Crystal; Symmetry; System; Theory; Remark; Result
ZnGeN2; Pna21; Zn migration by the vacancy mechanism, charge: 2, path: the easiest; ML-r²SCAN on a learned potential's paths; -; activation barrier for hopping 1.2 eV
YGaTeO₆; P2₁; -; ML-r2SCAN meta-GGA; -; compression modulus 162 GPa
Pd4CuAl5; P4/mmm; (112) surface; ML-r2SCAN meta-GGA; -; electron work function 4.7 eV
strontium bismuth sulfide (Sr₂Bi₂S₅); P2₁/m; antisite Sr on the Bi sublattice; ML-r²SCAN with HSE06 band edges; further charges may be stable; acceptor ionization energy (0/-) 0.2 eV
cubic KF(100)/orthorhombic BaTiO₃(010), coincidence cell 3; -; -; ML-r²SCAN+rVV10 with HSE06 band edges; -; barrier height for holes going from KF to BaTiO₃ -2.5 eV
tetragonal Ba₂ZrS₄(001)/tetragonal AlInAs₂(100) [zincblende (110)]; -; -; ML-r²SCAN+rVV10 with HSE06 band edges; -; barrier height for holes going from Ba₂ZrS₄ to AlInAs₂ -1.4 eV
barium tantalum oxide (BaTa₆O₁₆); Amm2; -; ML-r2SCAN meta-GGA; -; shear modulus G 82 GPa
AgSbSeS; Pnma; migration of the Se vacancy, ion charge: 2, path: the easiest; ML-HSE06 on a learned potential's paths; -; activation barrier for hopping 0.6 eV
Si₀.₇₅Ge₀.₁₂₅Sn₀.₁₂₅/Si₀.₃₁₂₅Ge₀.₆₈₇₅ heterostructure (substrate: Si₀.₇₅Ge₀.₂₅(001)); -; -; ML-HSE06 with spin–orbit coupling; this method failed a lab check; barrier height for electrons going from Si₀.₇₅Ge₀.₁₂₅Sn₀.₁₂₅ to Si₀.₃₁₂₅Ge₀.₆₈₇₅ 0.2 eV
TiSi₂(111) [Fddd]/tetragonal ZnGa₂Se₄(100) stack; -; -; ML-r²SCAN+rVV10 with HSE06 band edges; this method failed a lab check; n-type SBH 1.1 eV
europium lanthanum platinum oxide (Eu₄LaPt₃O₁₂); C2/m; -; ML-r2SCAN meta-GGA; -; plasma frequency 0.5 eV
Ca3LaW8; R3m; -; ML-r2SCAN meta-GGA; -; predicted VBM–CBM gap 0.0 eV